Provenance: each value below was estimated by a machine-learned model emulating the named method, and none was calculated or measured. Some random noise has been added.

ML-predicted DFT-HSE06 puts the binding energy (positive if they attract) (between neutral defects) for the As–Re complex (As_{O}–Re_{Sc}) in cubic scandium sesquioxide (No. 206) at 1.1 eV.
The ML-predicted DFT-r2SCAN functional places the relaxed work of separation for V-terminated cubic perovskite-structured SrVO$_3$ (001) coated with Mo (110), with 4.6e14 B atoms per square centimetre at the boundary (remark: not checked against measurements) at 2.1 J m-2.
Evaluating the pairing energy for neutral pair from neutral constituents (positive means attraction) for a complex of interstitial H and a Zn vacancy in zinc-blende ZnTe with ML-predicted DFT-HSE06 gives 2.77 eV.
With the ML-predicted r2SCAN+rVV10 functional, the work of separation (relaxed separated slabs minus the joined interface, per unit area, with the impurity on its preferred side) for a layer of Nb (110) on a substrate of rock salt-structured HfN (110) with a sheet density of 4.6e14 Cr atoms per cm² sandwiched between them (remark: this method has passed no lab check, and failed one on pairs that react) works out to 4.5 J m-2.
With exchange and correlation described by ML-predicted DFT-HSE06, the total binding energy (neutral cluster relative to all its separate neutral parts, positive if bound) for a vacancy with two Mg and two S on neighbouring lattice sites in diamond cubic elemental silicon is 8.3 eV.
According to ML-predicted DFT-HSE06, the E_bind for neutral pair from neutral constituents (positive = bound) for P on Si's site next to vanadium on Si's site in ZrSiO4 (I41/amd) equals about 1.1 eV.
Applied to the Br–O complex (Br_Te–O_Te) in zinc telluride, ML-predicted DFT-HSE06 gives the binding energy (positive if they attract) (between neutral defects) as about 0.6 eV.
If ML-predicted DFT-r2SCAN is used for Ge substituting for Si at the Si (111) face beneath a layer of Au$_3$Zn (remark: an idealized interface), the resulting segregation energy (final minus initial energy as the dopant leaves the semiconductor interior for the best interface site) is 0.0 eV.
Evaluating the minimum segregation energy (interface minus semiconductor interior, at the most favourable site) for a single Hf interstitial at the junction of a-Ti$_{0.6}$Zn$_{0.4}$O$_{1.6}$ and SiGe (001) (remark: an idealized interface; a learned potential made the glass) with ML-predicted DFT-r2SCAN gives -5.0 eV.
Density functional theory with ML-predicted DFT-HSE06 puts the association energy (positive if bound) for neutral pair from neutral constituents for Br on C's site next to In on Si's site in 3C-SiC (F-43m) at about 3.0 eV.
The ML-predicted DFT-r2SCAN value of the relaxed work of separation for CuAu (101) bonded to rock salt-structured TaC (001) with 3.8e14 S atoms per square centimetre in between (remark: not checked against measurements) is 0.5 J m-2.
The ML-predicted DFT-r2SCAN result for the relaxed interfacial work of separation of NiAl (110) deposited over 6.7 atoms of F per square nanometre on C49-structured HfSi$_2$ (101) (remark: not checked against measurements) is 0.85 J m-2.
Checked the ML-predicted DFT-HSE06 binding energy (positive if they attract) (between neutral defects) for the Ag_Ge-Zn_i associate in germanium and got about 1.86 eV.
System: a defect pair of nitrogen-site sulfur and boron-site tin (S(N)–Sn(B)) in zinc blende boron nitride; functional: ML-predicted DFT-HSE06; binding energy of the complex (neutral pair from neutral constituents, energy cost of separating the pair): -0.7 eV.
The table lists the ML-predicted DFT-HSE06 binding energy (positive if they attract) (between neutral defects) for F on Te's site next to interstitial O in zinc-blende CdTe (F-43m) as 2.2 eV.
